Surrogate-model predictions

estimated r²SCAN+rVV10 predicts that AuBr(001) on a FeGa₃(001) substrate has a separation work of 0.4 J m⁻².

estimated r²SCAN+rVV10 predicts that the interface between Ti(0001) and B-terminated CuAl2-structured W₂B(001) (remark: this method has passed no lab check, and failed one on pairs that react) has an ideal work of separation (W_sep) of 5.7 J m⁻².

estimated r²SCAN+rVV10 predicts that TaNi₃(100) on an YGe(010) substrate has a separation work of 3.3 J m⁻².

estimated r²SCAN+rVV10 gives SrCaSi(101) on a RuSb₂(010) substrate a separation work of 1.6 J m⁻².

estimated r²SCAN+rVV10 predicts that AlInP₂(100) [zincblende (110)] on a ThOS(001) substrate has a separation work of 0.9 J m⁻².

estimated r²SCAN+rVV10 gives R-3m MoB2(10-14) on Pm-3m HoMg(100) a separation work of 3.3 J m⁻².

estimated r²SCAN+rVV10 predicts that CrB(010) on a CuScO₂(101̄0) substrate (remark: this method failed a lab check: work of separation) has a separation work of 2.1 J m⁻².

estimated r²SCAN+rVV10 predicts that P-6m2 MoC(10-10) on Cmcm BaCu4S3(010) (remark: this method failed a lab check: work of separation) has a separation work of 0.8 J m⁻².

estimated r²SCAN+rVV10 predicts that P4/mmm PdHg(110) on F-43m YNiSb(110) (remark: this method failed a lab check: work of separation) has a separation work of 2.1 J m⁻².

estimated r²SCAN+rVV10 predicts that LaSb(100) on a NbRu(101) substrate has a separation work of 2.4 J m⁻².

estimated r²SCAN+rVV10 predicts that Pt(100) on an YPt₂(100) substrate has a separation work of 4.3 J m⁻².

estimated r²SCAN+rVV10 gives Si(110) on a Bi₂Sn₂O₇(110) substrate a separation work of 1.5 J m⁻².

estimated r²SCAN+rVV10 predicts that NbAs₂(201̄) on a MnSb(101̄1) substrate has a separation work of 1.9 J m⁻².

estimated r²SCAN+rVV10 predicts that Ta(111) on an Ag(111) substrate has a separation work of 2.7 J m⁻².

estimated r²SCAN+rVV10 gives the interface between Bi(0001) and Ti-terminated Mn5Si3-structured Ti₅Si₃(0001) (remark: this method has passed no lab check, and failed one on pairs that react) an ideal work of separation (W_sep) of 2 J m⁻².

estimated r²SCAN+rVV10 predicts that Bi(0001) on a PtSn(101̄1) substrate has a separation work of 1.2 J m⁻².